Surrogate-model predictions

{"formula": "4H-SiC", "case": "magnesium-tin pair (Mg_{Si}–Sn_{Si})", "xc": "ML-predicted hybrid DFT (HSE06)", "complex binding energy (Mg_{Si} (q = -1) + Sn_{Si} (q = 0) → (Mg_{Si}-Sn_{Si}) (q = -1), > 0 is attractive) [eV]": -0.02}